# Learned estimates of DFT results (not calculations)

- Li2Mg10NbZn4Ag8Rh5 (space group P-62m): ML-r2SCAN worst-axis ρ0λ 23 ×10⁻¹⁶ Ω m²
- MgZn12 (space group I4/mmm): ML-r2SCAN worst-axis ρ0λ 13 ×10⁻¹⁶ Ω m²
- Mn3Pd4Al (space group I4/mmm): ML-r2SCAN worst-axis ρ0λ 26 ×10⁻¹⁶ Ω m²
- IrPd2Ga8 (space group P-3): ML-r2SCAN worst-axis ρ0λ 21 ×10⁻¹⁶ Ω m²
- LaSn4Ga3 (space group P4/mmm): ML-r2SCAN worst-axis ρ0λ 36 ×10⁻¹⁶ Ω m²
- Nd2Ag3Al3 (space group Pmmm): ML-r2SCAN worst-axis ρ0λ 22 ×10⁻¹⁶ Ω m²
- Sr3ZnCu15PdPt2 (space group Amm2): ML-r2SCAN worst-axis ρ0λ 23 ×10⁻¹⁶ Ω m²
- YMg3Ag2 (space group P6/mmm): ML-r2SCAN worst-axis ρ0λ 17 ×10⁻¹⁶ Ω m²
- LuNiSc (space group P-62m): ML-r2SCAN worst-axis ρ0λ 25 ×10⁻¹⁶ Ω m²
- Ni6Cu5Ga (space group Immm): ML-r2SCAN worst-axis ρ0λ 11 ×10⁻¹⁶ Ω m²
- Pd5As (space group C2/m): ML-r2SCAN worst-axis ρ0λ 17 ×10⁻¹⁶ Ω m²
- YTaRh4O2 (space group P4/mmm): ML-r2SCAN worst-axis ρ0λ 43 ×10⁻¹⁶ Ω m²
- Ag5BiS6 (space group C2/m): ML-r²SCAN+rVV10 worst-axis ρ0λ 45 ×10⁻¹⁶ Ω m²
- CaMo6O8 (space group R-3): ML-r2SCAN worst-axis ρ0λ 53 ×10⁻¹⁶ Ω m²
- La3AlGa8Ni5Pd12 (space group Amm2): ML-r2SCAN worst-axis ρ0λ 28 ×10⁻¹⁶ Ω m²
- Y6BiS4 (space group Cmcm): ML-r2SCAN worst-axis ρ0λ 42 ×10⁻¹⁶ Ω m²